{"formula": "Fe2MnIr3", "sg": "Cmmm, #65", "xc": "ML-DFT (r2SCAN)", "maximum sphere-projected spin moment [μ_B]": 3.50}
{"formula": "Y2Ti9Zn8O29", "sg": "P-1, #2", "xc": "ML-DFT (r2SCAN)", "hole Fröhlich parameter α_h": 4.4}
{"formula": "SrLaCo2Ge4", "sg": "I4/mmm, #139", "xc": "ML-DFT (r2SCAN)", "vib. free energy (50 K) [meV/atom]": 27.2}
{"formula": "Sc2Pd3IrSi4", "sg": "C2221, #20", "xc": "ML-DFT (r2SCAN)", "DOS at E_F [per eV per atom]": 0.401}